crystal, symmetry, system, theory, remark, result
L10 NbIr(110)/cubic Cu₃NbSe₄(110), -, -, ML-r2SCAN+rVV10 with HSE06 band edges, this method failed a lab check, electron injection barrier 0.81 eV
"anti-ThCr2Si2-type La₂BiO₂(101)/hexagonal MoTe₂(0001), fit 2", -, -, ML-r2SCAN+rVV10, this method failed a lab check, work of separation W_sep 0.55 J/m^2
hexagonal Ti₂CdC, "P6₃/mmc, #194", -, ML-r2SCAN meta-GGA, -, incompressibility 124 GPa
melt-quenched amorphous In₂₅.₂Si₁₀.₄W₁.₅O₆₃, -, -, ML-r2SCAN+rVV10, a learned potential made the glass, gravimetric density 5.67 g/cm³
Mg2Ni3Al, P63/mmc, -, ML-r2SCAN meta-GGA, -, G 65 GPa
NaIrO3, R-3, -, ML-HSE06 hybrid DFT, -, high-frequency dielectric constant 7.74
tetragonal Na₄WO₅, "I4, #79", (110) face, ML-r2SCAN meta-GGA, -, IP 4.56 eV
Pd(111) on Bi2O3(−101) (bismite structure), -, -, ML-r2SCAN+rVV10 with HSE06 band edges, -, electron injection barrier 1.94 eV
cubic SrTiO₃(100) on a tetragonal InGaAs₂(001) [zincblende (100)] substrate, -, -, ML-r2SCAN+rVV10 with HSE06 band edges, -, valence band lineup (SrTiO₃ measured from InGaAs₂) -2.51 eV
orthorhombic Ge₆TaSnO, "Pmn2₁, #31", -, ML-r2SCAN meta-GGA, -, predicted band gap 0.00 eV
tetragonal MnGe₂, "I4₁/amd, #141", -, ML-DFT (PBEsol), -, ρ(300 K) 67 μΩ-cm
melt-quenched amorphous Si₂₇.₆Y₆.₉O₆₅.₅, -, -, ML-HSE06 hybrid DFT, a learned potential made the glass, predicted energy gap including band tails 5.95 eV
trigonal Ba₃CdV₂O₉, "P-3m1, #164", -, ML-HSE06 hybrid DFT, -, predicted band gap 2.81 eV
orthorhombic AlGaN₂(100) [wurtzite (11-20)] on a cubic BP(110) substrate, -, -, ML-r2SCAN+rVV10 with HSE06 band edges, -, valence band lineup (AlGaN₂ measured from BP) -2.15 eV
Pb/F-terminated diamond(110) interface, -, -, ML-r2SCAN meta-GGA, -, specific interfacial energy -4.32 J/m^2
rhombohedral Zr₂Sc₃V₂Sn₄Te₄, "R-3, #148", "vanadium diffusion via vacancies, path: the easiest", ML-r2SCAN on a learned potential's paths, -, migration barrier E_m 1.96 eV